Machine-learning estimates, not calculations

surrogate HSE06 gives a phosphorus atom occupying a gallium site paired with zinc on the gallium site in β-Ga2O3 (C2/m) an energy lowering upon pairing, P_Ga(0) + Zn_Ga(-1) → P_Ga–Zn_Ga(-1) of 0.22 eV. ML-predicted r2SCAN gives Zn substituting Si and migrating via a Si vacancy, q = +2 in 4H-SiC a migration barrier of 4.44 eV. surrogate HSE06 gives H in interstitial configuration in charge state +1 in zinc-blende BAs a kinetic barrier to long-range diffusion of 0.77 eV. estimated r2SCAN gives migration of interstitial Al in MgO (Fm-3m) (rock-salt, charge -1) a kinetic barrier to long-range diffusion of 1.16 eV. estimated HSE06 gives a single Zr atom replacing In and P occupying one In site side by side in zinc-blende InP a binding energy (positive if they attract) (P_In(+2) + Zr_In(+1) → P_In–Zr_In(+3)) of -0.53 eV. surrogate HSE06 predicts that the nearest-neighbour configuration of Si on the C sublattice and the Bi_C substitutional defect in C (Fd-3m) has a binding energy evaluated at mid-gap of -1.71 eV. ML-estimated r2SCAN predicts that the +1 state of interstitially diffusing Co in HfO2 (monoclinic) has a kinetic barrier to long-range diffusion of 2.97 eV. ML-DFT-HSE06 gives the complex formed by a vanadium interstitial and a substitutional Sb impurity in diamond cubic silicon a pair binding energy ((Sb_Si-vanadium_i)⁺¹ from Sb_Si⁺¹ + vanadium_i⁰, isolated defects minus complex) of 0.15 eV. ML-predicted HSE06 predicts that the +2 state of the Re interstitial in SiGe (ordered zinc-blende) has a hopping barrier for long-range diffusion of 1.52 eV. ML-estimated HSE06 gives the first-neighbour pair formed by In on the Y sublattice and the K_Y substitutional defect in C-type Y2O3 a binding energy, neutral complex from neutral partners of 0.67 eV. surrogate r2SCAN gives diffusing P interstitials with charge +3 in Cu2O (cuprite) a migration energy of 1.28 eV. ML-predicted HSE06 predicts that an oxygen atom at an interstitial site beside a beryllium interstitial in monoclinic ZrO2 (P21/c) has a fixed-charge binding energy (q = +3) of -0.3 eV.